crystal  space group  system  theory  remark  result
amorphous S83Ti17 oxide  -  -  ML-r2SCAN+rVV10  a learned potential made the glass  Young's modulus 48.2 GPa
a-Si27.9La7Na6.2O38.3N20.6  -  -  ML-r2SCAN with HSE06's shift  a learned potential made the glass; this method failed a lab check  predicted E_Tauc 4.96 eV
face-centered cubic Ag(111) on tetragonal ScVO4(101), lattice match 2  -  -  ML-r2SCAN+rVV10 with HSE06 band edges  this method failed a lab check  Φ_Bn 0.66 eV
Al2MgSiP4  #82  Ca-on-Al substitution (Ca_Al), in the growth limit that most favours this defect  ML-r2SCAN with HSE06 band edges  further charges may be stable  E_form (E_F at midgap) 2.27 eV
a-Si-Sc-O (cation ratio Si:Sc = 90:10)  -  -  ML-r2SCAN  a learned potential made the glass  predicted band gap E_g including band-tail states 4.82 eV
Ca5Ti3O11 (calcium titanium oxide)  #2  O-site vacancy (V_O), in the growth limit that most favours this defect  ML-r2SCAN with HSE06 band edges  further charges may be stable  E_form (E_F at midgap) -2.23 eV
ScFe4B (scandium iron boride)  #65  (021) slab  ML-r2SCAN  -  WF 3.83 eV
LiHS2O7  #2  -  ML-r2SCAN  -  total (electronic + ionic) dielectric constant 5.09
a-Si-Te-B-O (cation ratio Si:Te:B = 77:19:4)  -  -  ML-r2SCAN+rVV10  a learned potential made the glass  formation energy per atom -2.59 eV/atom
Hf-Pd-Al compound HfPd5Al4  #123  -  ML-r2SCAN  -  bulk modulus K 169 GPa
Ba4AlNbO8  P21/c  -  ML-HSE06  -  predicted bandgap energy 4.68 eV
MgBaAsF  #129  K-on-Ba substitution (K_Ba), in the growth limit that most favours this defect  ML-r2SCAN with HSE06 band edges  further charges may be stable  E_form (E_F at midgap) 0.32 eV
Mg2VN3  C2/c  (111) surface, from the bulk band edges  ML-r2SCAN  -  ionization potential 3.88 eV
NiFe2F6 (nickel iron fluoride)  #8  -  ML-r2SCAN+U and HSE06  -  total (electronic + ionic) dielectric constant 6.14
Cd3P2 (cadmium phosphide)  #164  Ni-on-Cd substitution (Ni_Cd)  ML-r2SCAN+rVV10 with HSE06 band edges  further charges may be stable  trap level E_t − E_v (0/-) 0.40 eV
MgGeP2  #1  Fe-on-Mg substitution (Fe_Mg), in the growth limit that most favours this defect  ML-r2SCAN with HSE06 band edges  further charges may be stable  E_form (E_F at midgap) 1.40 eV
Fm-3m YSb(100) on P-4m2 AlInP2(100) [zincblende (110)]  -  -  ML-r2SCAN+rVV10  this method failed a lab check  ideal work of separation 0.66 J/m²
PbSnO3/Sr0.5Pb0.5ZrO3 heterostructure on a (001) BaSn0.5Ti0.5O3 substrate  -  -  an ML model of a dielectric-dependent hybrid with spin–orbit coupling  this method failed a lab check  valence band offset ΔE_v (positive if lower in Sr0.5Pb0.5ZrO3) -0.43 eV
Ba7W4O19 (barium tungsten oxide)  #12  (001) slab  ML-r2SCAN  -  specific surface energy 0.54 J/m²
amorphous SiO2/HfO2 gate stack with 75% Ag–25% Ce oxide dipole layer  -  -  ML-r2SCAN  a learned potential made the glass; this method failed a lab check; the HfO2 is largely crystalline  threshold voltage shift ΔV_th -0.783 V
crystalline MoZn on amorphous ZrO2 with 2 O/nm² between them  -  -  ML-r2SCAN  a learned potential made the glass  work of separation with slabs frozen at the interface geometry 2.52 J/m²
Mn3Li2Na6GeO9  #8  -  ML-r2SCAN+U  without LO-TO splitting  ω_max(Γ) 713 cm^-1
La0.5Bi0.5Ga0.5Y0.5O3/BaSnO3 heterostructure on a (001) Ba0.5Sr0.5Hf0.25Sn0.75O3 substrate  -  -  an ML model of a dielectric-dependent hybrid with spin–orbit coupling  this method failed a lab check  valence band offset ΔE_v (positive if lower in BaSnO3) 1.39 eV
a-Si-Mg-Al-O (cation ratio Si:Mg:Al = 47:37:16)  -  -  ML-r2SCAN+rVV10  a learned potential made the glass  Young's modulus 96 GPa
Rh-Bi compound RhBi2  #229  -  ML-r2SCAN+rVV10  -  predicted bandgap energy 0.00 eV
cubic PbTe(100)/trigonal ZrSe2(0001) junction  -  -  ML-r2SCAN+rVV10 with HSE06 band edges  -  valence band offset ΔE_v (positive if lower in ZrSe2) 0.72 eV
rutile RuO2  -  (110) slab  ML-PBEsol  -  specific surface energy 1.40 J/m²
Sc-Zn compound Sc5Zn3  #63  -  ML-r2SCAN  -  formation enthalpy -0.28 eV/atom
Pt4SiP8  #88  -  ML-r2SCAN  without LO-TO splitting  ω_max(Γ) 526 cm^-1
Na2Ti15Ag4O3 (sodium titanium silver oxide)  #166  (10-14) slab  ML-r2SCAN  -  specific surface energy 1.48 J/m²
AlGaAs (25% Al)/In0.6875Ga0.3125As0.125P0.875 heterostructure on a (110) GaP0.625Sb0.375 substrate  -  -  ML-HSE06 with spin–orbit coupling  this method failed a lab check  valence band offset ΔE_v (positive if lower in In0.6875Ga0.3125As0.125P0.875) 0.17 eV
GaLiB3As3Se2  #44  -  ML-r2SCAN  -  bulk modulus K 88 GPa